{"compound": "Ga2 Ge1 Te1", "space_group": "I-42d, #122", "system": "(211) face, from the bulk band edges", "method": "ML-hybrid DFT (HSE06)", "E_vac − E_VBM [eV]": 4.86}
{"compound": "As2 Cs3 Li3", "space_group": "P-3m1, #164", "method": "ML-DFT (r2SCAN)", "average LTC at 300 K excluding isotope scattering, from r2SCAN Boltzmann transport calculations [W m⁻¹ K⁻¹]": 0.85}
{"compound": "Cd15 Se6 Te20 Zn11", "space_group": "R3m, #160", "method": "ML-r2SCAN+rVV10", "predicted band gap [eV]": 1.08}
{"compound": "Y2Mg3TaZnPd", "space_group": "P-6m2", "method": "ML-DFT (r2SCAN)", "Drude plasma frequency [eV]": 3.01}
{"compound": "Co1 Ga3 La3 Rh1 Y2", "space_group": "P-42m, #111", "system": "(110) face", "method": "ML-DFT (r2SCAN)", "vacuum work function [eV]": 2.87}
{"compound": "TcTe3 (2L)", "method": "ML-r2SCAN+rVV10", "remark": "this method failed a lab check", "separation energy per unit area [J/m²]": 0.397}
{"compound": "Al1 Au6 Si1", "space_group": "Pmc21, #26", "method": "ML-DFT (r2SCAN)", "room-temperature resistivity [uOhm cm]": 23.7}
{"compound": "Dy1 Ru1 Si2", "space_group": "P21/m, #11", "system": "neutral missing Dy atom (v(Dy)), Dy-rich", "method": "ML-DFT (r2SCAN)", "E_f [eV]": 4.36}
{"compound": "F6 Pd1 Rb2", "space_group": "Fm-3m, #225", "system": "substitutional O on the F site (O(F)), in the growth that favours it most", "method": "ML-r2SCAN with HSE06 band edges", "remark": "further charges may be stable", "formation energy for EF in the middle of the band gap [eV]": 1.81}
{"compound": "Rh2P on 6H-SiC(0001)", "method": "ML-DFT (r2SCAN)", "interface energy per unit area [J/m²]": 1.47}
{"compound": "Be2 Ca1 S3", "space_group": "Fdd2, #43", "system": "(131) face, from the bulk band edges", "method": "ML-DFT (r2SCAN)", "E_vac − E_VBM [eV]": 5.97}
{"compound": "cubic La2Zr2O7(110)/cubic Au(110) junction", "method": "ML-r2SCAN+rVV10 with HSE06 band edges", "ΔEv (La2Zr2O7 relative to Au) [eV]": -1.76}